Neural-network predictions for possibly hypothetical materials

Task: estimate the ML-HSE06 with spin–orbit coupling result for the Si0.125Ge0.875/Si0.96875Sn0.03125 heterojunction, pseudomorphic on Si0.25Ge0.75(001) (remark: this method failed a lab check).
Answer: conduction band discontinuity ΔEc (positive if higher in Si0.96875Sn0.03125) -0.7 eV

Q: What does ML-HSE06 with spin–orbit coupling give for the Al0.375Ga0.625P0.5Sb0.5/AlAs heterojunction, pseudomorphic on GaAs(001) (remark: this method failed a lab check)?
A: The conduction band discontinuity ΔEc (positive if higher in AlAs) is -0.2 eV.

Task: estimate the ML-HSE06 with spin–orbit coupling result for the GaSb/In0.3125Al0.6875Sb heterojunction, pseudomorphic on In0.125Ga0.875As(001) (remark: this method failed a lab check).
Answer: conduction band discontinuity ΔEc (positive if higher in In0.3125Al0.6875Sb) -0.2 eV

Q: What does ML-HSE06 with spin–orbit coupling give for the Al0.25Ga0.75As0.4375P0.5625/In0.375Ga0.625P heterojunction, pseudomorphic on Al0.8125Ga0.1875P(110) (remark: this method failed a lab check)?
A: The conduction band discontinuity ΔEc (positive if higher in In0.375Ga0.625P) is -0.1 eV.

Q: What does ML-HSE06 with spin–orbit coupling give for the GaAs0.9375Sb0.0625/In0.5625Ga0.4375As0.875P0.125 heterojunction, pseudomorphic on AlAs0.6875Sb0.3125(001) (remark: this method failed a lab check)?
A: The conduction band discontinuity ΔEc (positive if higher in In0.5625Ga0.4375As0.875P0.125) is -0.2 eV.

Task: estimate the ML-HSE06 with spin–orbit coupling result for the In0.125Al0.5625Ga0.3125As/Si0.5625Ge0.4375 heterojunction, pseudomorphic on Si0.5Ge0.5(001) (remark: this method failed a lab check).
Answer: conduction band discontinuity ΔEc (positive if higher in Si0.5625Ge0.4375) -0.3 eV

Task: estimate the ML-HSE06 with spin–orbit coupling result for the AlAs0.375Sb0.625/Hg0.0625Cd0.9375S heterojunction, pseudomorphic on InP(001) (remark: this method failed a lab check).
Answer: conduction band discontinuity ΔEc (positive if higher in Hg0.0625Cd0.9375S) -1.0 eV

Task: estimate the ML-HSE06 with spin–orbit coupling result for the In0.3125Ga0.6875P/AlP heterojunction, pseudomorphic on In0.1875Al0.0625Ga0.75As(001) (remark: this method failed a lab check).
Answer: conduction band discontinuity ΔEc (positive if higher in AlP) -0.5 eV

Q: What does ML-HSE06 with spin–orbit coupling give for the AlP0.375Sb0.625/Hg0.1875Mg0.8125Se0.875Te0.125 heterojunction, pseudomorphic on InP(110) (remark: this method failed a lab check)?
A: The conduction band discontinuity ΔEc (positive if higher in Hg0.1875Mg0.8125Se0.875Te0.125) is -0.4 eV.

Task: estimate the ML-HSE06 with spin–orbit coupling result for the AlAs0.125Sb0.875/In0.4375Al0.0625Ga0.5As heterojunction, pseudomorphic on InP(001) (remark: this method failed a lab check).
Answer: conduction band discontinuity ΔEc (positive if higher in In0.4375Al0.0625Ga0.5As) -0.8 eV

Task: estimate the ML-HSE06 with spin–orbit coupling result for the Cd0.4375Mg0.5625S/GaAs0.5P0.5 heterojunction, pseudomorphic on GaAs(001) (remark: this method failed a lab check).
Answer: conduction band discontinuity ΔEc (positive if higher in GaAs0.5P0.5) 0.3 eV

Q: What does ML-HSE06 with spin–orbit coupling give for the Al0.75Ga0.25As0.9375P0.0625/Al0.25Ga0.75P heterojunction, pseudomorphic on In0.375Al0.625As(001) (remark: this method failed a lab check)?
A: The conduction band discontinuity ΔEc (positive if higher in Al0.25Ga0.75P) is -0.3 eV.

Q: What does ML-HSE06 with spin–orbit coupling give for the In0.6875Ga0.3125As/In0.875Ga0.125As0.3125P0.6875 heterojunction, pseudomorphic on In0.6875Ga0.3125As(001) (remark: this method failed a lab check)?
A: The conduction band discontinuity ΔEc (positive if higher in In0.875Ga0.125As0.3125P0.6875) is 0.3 eV.

Task: estimate the ML-HSE06 with spin–orbit coupling result for the CdTe/Zn0.0625Mg0.9375Te heterojunction, pseudomorphic on CdTe(110) (remark: this method failed a lab check).
Answer: conduction band discontinuity ΔEc (positive if higher in Zn0.0625Mg0.9375Te) 0.9 eV

Q: What does ML-HSE06 with spin–orbit coupling give for the In0.0625Ga0.9375As0.875P0.125/Al0.875Ga0.125As heterojunction, pseudomorphic on GaAs(001) (remark: this method failed a lab check)?
A: The conduction band discontinuity ΔEc (positive if higher in Al0.875Ga0.125As) is 0.2 eV.

Q: What does ML-HSE06 with spin–orbit coupling give for the GaAs0.8125P0.1875/Al0.75Ga0.25P0.6875Sb0.3125 heterojunction, pseudomorphic on GaAs(001) (remark: this method failed a lab check)?
A: The conduction band discontinuity ΔEc (positive if higher in Al0.75Ga0.25P0.6875Sb0.3125) is -0.1 eV.